# Estimates from a network trained on simulations for possibly hypothetical materials

ML-r2SCAN+rVV10 with HSE06 band edges run on monoclinic Ba2 P2 S6 in No. 14, N_S (remark: further charges may be stable) finished: transition level above valence band (+1/0) = 0.80 eV